Estimated by a model fitted to DFT

compound	method	remark	work of interfacial separation [J/m2]
Sb(01-15)/GdAlO$_3$(001) interface	ML-r2SCAN+rVV10	this method failed a lab check: work of separation	0.23